Estimated by a model fitted to DFT

ML-estimated r2SCAN+rVV10 run on P6/mmm HfB2(0001) on R-3 MgPSe3(0001) (remark: this method failed a lab check: work of separation) finished: work of separation (WoS) = 3.35 J/m²
ML-estimated r2SCAN+rVV10 run on cubic GaP(100) with a cubic ScPt3(110) overlayer (remark: this method failed a lab check: work of separation) finished: work of separation (WoS) = 3.59 J/m²
ML-estimated r2SCAN+rVV10 run on orthorhombic CaAg(111) with a rhombohedral Bi(0001) overlayer finished: work of separation (WoS) = 0.93 J/m²
ML-estimated r2SCAN+rVV10 run on Cmcm SrSn(111) on Pbcn W2C(101) finished: work of separation (WoS) = 2.63 J/m²
ML-estimated r2SCAN+rVV10 run on cubic Sc2O3(100) with a wolframite InNbO4(010) overlayer finished: work of separation (WoS) = 1.36 J/m²
ML-estimated r2SCAN+rVV10 run on Pt(001) on HfGeO4(001) (scheelite structure) (remark: this method failed a lab check: a work of adhesion's change between two substrates) finished: interfacial cleavage energy = 0.95 J/m²
ML-estimated r2SCAN+rVV10 run on P-3m1 PtTe2(0001) on Pbcn W2C(101) finished: work of separation (WoS) = 2.21 J/m²
ML-estimated r2SCAN+rVV10 run on β-Lu2Si2O7(110) with a hexagonal Ho(10-10) overlayer (remark: this method failed a lab check: work of separation) finished: work of separation (WoS) = 1.38 J/m²
ML-estimated r2SCAN+rVV10 run on CsCl-type NdCd(111) with a hexagonal Tm(0001) overlayer finished: work of separation (WoS) = 2.21 J/m²
ML-estimated r2SCAN+rVV10 run on orthorhombic SrZrO3(001) with a cubic Ge(100) overlayer finished: work of separation (WoS) = 1.21 J/m²
ML-estimated r2SCAN+rVV10 run on rock-salt LiI(111) with a cubic Mg2Sn(111) overlayer finished: work of separation (WoS) = 0.46 J/m²
ML-estimated r2SCAN+rVV10 run on tetragonal Ni3P(100) with a tetragonal Ta2Ni(211) overlayer finished: work of separation (WoS) = 4.91 J/m²
ML-estimated r2SCAN+rVV10 run on cubic Li2S(110) with a bcc W(100) overlayer (remark: this method failed a lab check: work of separation) finished: work of separation (WoS) = 1.43 J/m²
ML-estimated r2SCAN+rVV10 run on fcc Ag(110) with a monoclinic TaAs2(20-1) overlayer finished: work of separation (WoS) = 1.71 J/m²
ML-estimated r2SCAN+rVV10 run on Fm-3m LiBr(110) on Cmce BaB2Se6(001) finished: work of separation (WoS) = 0.26 J/m²
ML-estimated r2SCAN+rVV10 run on tetragonal SrAu2O4(110) with a rhombohedral IrF3(0001) overlayer finished: work of separation (WoS) = 2.16 J/m²